Machine-learning estimates, not calculations

Mo$_3$Al$_2$C(100) [P4$_1$32]/Au(111) [Fm$\bar{3}$m]
functional: ML-r2SCAN+rVV10
work of separation: 3 J m-2

BaPd(010) [Cmcm]/RbO(001) [Immm]
functional: ML-r2SCAN+rVV10
remark: this method failed a lab check: work of separation
work of separation: 0.2 J m-2

Ti$_3$InN(100) [Pm$\bar{3}$m]/SrPd$_2$(100) [Fd$\bar{3}$m]
functional: ML-r2SCAN+rVV10
work of separation: 2.6 J m-2

Ir(100) [Fm$\bar{3}$m]/BaTiO$_3$(100) [P4mm]
functional: ML-r2SCAN+rVV10
remark: this method failed a lab check: work of separation
work of separation: 1.8 J m-2

W(110) [Im$\bar{3}$m]/Hf$_5$Si$_3$(0001) [P6$_3$/mcm]
functional: ML-r2SCAN+rVV10
work of separation: 4.7 J m-2

film of Ag(001) on MgGa$_2$O$_4$(001)
functional: ML-r2SCAN+rVV10
remark: this method failed a lab check: a work of adhesion's change between two substrates
work of separation: 0.8 J m-2

TiRe(100) [Pm$\bar{3}$m]/NaF(100) [Fm$\bar{3}$m]
functional: ML-r2SCAN+rVV10
remark: this method failed a lab check: work of separation
work of separation: 1.3 J m-2

HfO$_2$(100) [P4$_2$/nmc]/SrZn$_2$As$_2$(0001) [P$\bar{3}$m1]
functional: ML-r2SCAN+rVV10
work of separation: 1.3 J m-2

Pm-3m VTc(110) on Pnma Ru2Si(010)
functional: ML-r2SCAN+rVV10
work of separation: 5.8 J m-2

Hf$_2$N$_2$S(0001) [P$\bar{3}$m1]/BaS(100) [Fm$\bar{3}$m]
functional: ML-r2SCAN+rVV10
work of separation: 0.8 J m-2

TiH$_2$(101) [I4/mmm]/LaPb$_3$(110) [Pm$\bar{3}$m]
functional: ML-r2SCAN+rVV10
work of separation: 1.2 J m-2

P41212 SiO2(001) on Pa-3 MgTe2(100)
functional: ML-r2SCAN+rVV10
work of separation: 1.7 J m-2

Zr(0001) on VC(001) (rock salt structure)
functional: ML-r2SCAN+rVV10
remark: this method has passed no lab check, and failed one on pairs that react
work of separation: 4.1 J m-2

Pb(111) on BeAl2O4(101) (olivine structure)
functional: ML-r2SCAN+rVV10
remark: this method failed a lab check: a work of adhesion's change between two substrates
work of separation: 0.7 J m-2

Na(100) [Im$\bar{3}$m]/Bi(01$\bar{1}$2) [R$\bar{3}$m]
functional: ML-r2SCAN+rVV10
work of separation: 0.8 J m-2

K(111) [Im$\bar{3}$m]/TaTe$_2$(20$\bar{1}$) [C2/m]
functional: ML-r2SCAN+rVV10
work of separation: 1 J m-2

Cmcm HfTe5(010) on R-3m MgAl2Se4(0001)
functional: ML-r2SCAN+rVV10
remark: this method failed a lab check: work of separation
work of separation: 0.2 J m-2

Be(0001) [P6$_3$/mmc]/RuO$_2$(101) [P4$_2$/mnm]
functional: ML-r2SCAN+rVV10
work of separation: 4.1 J m-2

TiO$_2$(110) [P4$_2$/mnm]/Ta$_2$O$_5$(100) [C2/c]
functional: ML-r2SCAN+rVV10
work of separation: 1 J m-2

WB(001) [I4$_1$/amd]/Mg(0001) [P6$_3$/mmc]
functional: ML-r2SCAN+rVV10
work of separation: 2.5 J m-2

Pnma FeB(110) on Fm-3m NdSe(100)
functional: ML-r2SCAN+rVV10
work of separation: 2 J m-2

film of Pb(111) on B-terminated YB$_2$(0001)
functional: ML-r2SCAN+rVV10
remark: this method has passed no lab check, and failed one on pairs that react
work of separation: 2.3 J m-2

Im-3m W(110) on P4/nmm HfSiS(001)
functional: ML-r2SCAN+rVV10
work of separation: 2.1 J m-2

CuAl$_2$(101) [I4/mcm]/Ta$_2$Si(101) [I4/mcm]
functional: ML-r2SCAN+rVV10
work of separation: 3.9 J m-2